## monoclinic S5 Se1 V6 (space group C2/m), neutral sulfur vacancy defect (Va_S), sulfur chemical potential at its upper limit
ML-DFT-r2SCAN results
formation energy E_f: 4.26 eV

## monoclinic Fe4 Ga3 La21 Pb8 (space group C2/m)
ML-DFT-r2SCAN results
ωp: 1.27 eV

## glassy SiTiTaAlON (19 at.% Si, 10.8 at.% Ti, 4.5 at.% Ta, 3 at.% Al, 37.6 at.% O and 25.1 at.% N)
ML-DFT-r2SCAN results
remark: a learned potential made the glass
estimated band gap (tail states included): 2.04 eV

## triclinic Hf1 Na2 O7 Si2 (space group P-1), boron replacing silicon (BSi)
ML-DFT-HSE06 results
remark: further charges may be stable
acceptor ionization energy (0/-1): 1.38 eV